1. Na2Se(111) [Fm-3m] on C(110) [Fd-3m], coincidence cell 2: ML-r2SCAN+rVV10 (remark: this method failed a lab check) work of separation (WoS) 0.38 J/m2
2. MgB2(0001) [P6/mmm] on SnO2(101) [P42/mnm]: ML-r2SCAN+rVV10 (remark: this method failed a lab check) work of separation (WoS) 3.91 J/m2
3. LaPb3(110) [Pm-3m] on SiGe(110) [F-43m]: ML-r2SCAN+rVV10 (remark: this method failed a lab check) work of separation (WoS) 1.56 J/m2
4. In(101) [I4/mmm] on CoPt(001) [P4/mmm]: ML-r2SCAN+rVV10 (remark: this method failed a lab check) work of separation (WoS) 2.98 J/m2